Estimated by a model fitted to DFT

InGaZnO4 (space group P2/m), Y-on-In substitution and an interstitial Zn atom on neighbouring sites, an ordered alloy | ML-predicted HSE06 | pair binding energy at total charge +2: 0.33 eV
Ge-I, Ti at a Ge site paired with an extra, interstitial Cu atom | ML-estimated HSE06 | equilibrium binding energy at the conduction band's bottom: 0.19 eV
3C-SiC (space group F-43m), vanadium–vacancy pair moving on the C sublattice, -1 charge state | ML-estimated r²SCAN | migration barrier: 4.66 eV
diamond cubic Si (space group Fd-3m), vanadium (V, which isn't a vacancy) on Si's site next to interstitial Na | ML-hybrid DFT (HSE06) | E_bind (energy released on pairing) for n-type limit, EF = Ec: 0.76 eV
zircon, ZrSiO4, Pd interstitial with charge +2 | ML-predicted r2SCAN | kinetic barrier to long-range diffusion: 0.82 eV
molybdenite (MoS2) (space group P63/mmc), first-neighbour pair formed by the Br_S substitutional defect and interstitial H | estimated HSE06 (remark: shallow levels aren't counted) | +2/0 thermodynamic level (from VBM): 0.5 eV
wurtzite GaN, Li on the Ga site paired with a N atom at an interstitial site | estimated HSE06 | complex binding energy for total charge -1: 2.26 eV
orthorhombic YF3, +3 state of diffusing B interstitials | estimated HSE06 | migration energy: 0.92 eV
baddeleyite-type HfO2, In_Hf-Li_Hf pair | ML-estimated HSE06 | binding energy of the complex formed via In_Hf(-1) + Li_Hf(-3) → In_Hf–Li_Hf(-4): -0.49 eV
monoclinic ZrO2, first-neighbour pair formed by S occupying one O site and N occupying one O site | surrogate HSE06 | neutral complex dissociation energy: 0.55 eV
fluorite CaF2, single As atom replacing F as a nearest neighbour of one Zn atom in place of a host Ca atom | estimated HSE06 | energy released by the reaction As_F(-2) + Zn_Ca(-2) → As_F–Zn_Ca(-4): -0.09 eV
hexagonal La2O3 (space group P-3m1), B at a La site paired with an O atom at an interstitial site | ML-HSE06 (remark: shallow levels aren't counted) | transition level for +1/0 relative to the VBM: 1.21 eV